ML estimates (not first-principles results)

Gd₂Y₂Be₃SiO₁₁ (Cm)
functional: ML-r2SCAN
gap to the next-higher conduction band in the same spin channel: 0.02 eV

Co₄B₆O₁₃ (I4̄3m)
functional: ML-r2SCAN+U
gap to the next-higher conduction band in the same spin channel: 0.05 eV

CoGaTeO₆ (C2/c)
functional: ML-r2SCAN+U
gap to the next-higher conduction band in the same spin channel: 0.01 eV

Hf₃V₂O₉ (C2/c)
functional: ML-r2SCAN+U
gap to the next-higher conduction band in the same spin channel: 0.03 eV

LaVO₄ (I4₁/amd)
functional: ML-r2SCAN
gap to the next-higher conduction band in the same spin channel: 0.33 eV

Sc₆Mn₈VO₂₇ (P1)
functional: ML-r2SCAN+U
gap to the next-higher conduction band in the same spin channel: 0.06 eV

Rb₃Sr₂USe₆ (C2/m)
functional: ML-r2SCAN+rVV10
gap to the next-higher conduction band in the same spin channel: 0.00 eV

BaSrFeWO₆ (P1̄)
functional: ML-r2SCAN+U
gap to the next-higher conduction band in the same spin channel: 0.03 eV

Cu₂HgO₄ (I4₁/a)
functional: ML-r2SCAN+U
gap to the next-higher conduction band in the same spin channel: 0.26 eV

MnTaNbO6 (P42nm)
functional: ML-r2SCAN+U
gap to the next-higher conduction band in the same spin channel: 0.02 eV

CaLaMnPbO₆ (P1)
functional: ML-r2SCAN+U
gap to the next-higher conduction band in the same spin channel: 0.70 eV

NaCs2CrF6 (P21/c)
functional: ML-r2SCAN+U
gap to the next-higher conduction band in the same spin channel: 0.00 eV

CoGaCr₂O₆ (R3)
functional: ML-r2SCAN+U
gap to the next-higher conduction band in the same spin channel: 0.13 eV

Ca₄Cr₃O₁₀ (I4/mmm)
functional: ML-r2SCAN+U
gap to the next-higher conduction band in the same spin channel: 0.00 eV

AgNpH₂F₈ (P1̄)
functional: ML-r2SCAN+rVV10
gap to the next-higher conduction band in the same spin channel: 0.09 eV

Cs₂PaUS₆ (Fm3̄m)
functional: ML-r2SCAN+rVV10
gap to the next-higher conduction band in the same spin channel: 0.01 eV

C₉H₁₁ClCuBr₆ (Pmn2₁)
functional: ML-r2SCAN+rVV10
gap to the next-higher conduction band in the same spin channel: 0.01 eV

Nb2Ni3Se8 (Pbam)
functional: ML-r2SCAN
gap to the next-higher conduction band in the same spin channel: 0.03 eV

Co₂Nb₂O₇ (C2/m)
functional: ML-r2SCAN
gap to the next-higher conduction band in the same spin channel: 0.08 eV

Li₄SrCu₃F₁₂ (Im3̄)
functional: ML-r2SCAN
gap to the next-higher conduction band in the same spin channel: 0.01 eV

V₂I₃F₃ (Pm)
functional: ML-r2SCAN+U+rVV10
gap to the next-higher conduction band in the same spin channel: 0.05 eV

AgNiPdF₅ (Imma)
functional: ML-r2SCAN+U
gap to the next-higher conduction band in the same spin channel: 0.31 eV

ZnCrSF₅ (P1)
functional: ML-r2SCAN+U
gap to the next-higher conduction band in the same spin channel: 0.34 eV

Sr₅Cr₅O₁₄ (C2/m)
functional: ML-r2SCAN+U
gap to the next-higher conduction band in the same spin channel: 0.08 eV